Machine-learning estimates, not calculations

According to ML-HSE06, the complex formed by Fe incorporated on the Al sublattice and Mn incorporated on the Al sublattice (Fe(Al)–Mn(Al)) in sapphire (aluminium oxide) (remark: shallow levels aren't counted) has an E(2+/3+) - E_VBM of 0.07 eV.
At the ML-predicted HSE06 level, the complex formed by Ga incorporated on the Si sublattice and K incorporated on the Si sublattice (Ga(Si)–K(Si)) in beta-trisilicon tetranitride (remark: shallow levels aren't counted) shows an E(4−/3−) - E_VBM of 3.55 eV.
At the estimated HSE06 level, Br on O's site next to Lu on Hf's site in monoclinic HfO2 (space group P21/c) (remark: shallow levels aren't counted) shows an E(2+/4+) - E_VBM of 0.22 eV.